1. La₂Y₂AlGaRh₄ (Immm): ML-r2SCAN meta-GGA predicted band gap 0.00 eV
2. LuSI (Pmmn): ML-HSE06 hybrid DFT predicted band gap 3.44 eV
3. Zr₆CN₃ (R3), (31̄2̄1)-oriented surface: ML-RPBE N adsorption energy (RPBE) -2.58 eV
4. interface of SrHf₀.₂₅Zr₀.₇₅O₃ with LaGaO₃ grown on SrZrO₃(001): an ML model of a dielectric-dependent hybrid+SOC (remark: this method failed a lab check) CBO (LaGaO₃ relative to SrZr₀.₇₅Hf₀.₂₅O₃) -0.32 eV